Estimates, from a fitted model

# ML-estimated melting point [K]; ML-estimated formation enthalpy per atom [eV atom⁻¹]; ML-estimated shear modulus μ [gigapascals]; ML-estimated Debye temperature [K]
K3LaBr6, 895 -2.14 6.7 146
KCdI3, 640 -1.10 7.4 122
Ba2PdS3, 1610 -1.73 23.9 241
TlCu, 710 0.09 17.9 158
YPd2, 1781 -0.85 46.4 268
yttrium(III) telluride, 1798 -1.61 22.4 207
LiBa, 686 -0.04 5.4 139
Cs6CuTe2Cl4Br12, 708 -1.32 5.7 116